Learned estimates of DFT results for known or invented materials

compound; functional; remark; electron tunneling barrier [eV]
Ti0.7Hf0.3O1.85/single-layer MoTe2 heterojunction; ML-r2SCAN with hybrid band edges; "a learned potential made the glass; this method failed a lab check"; 0.29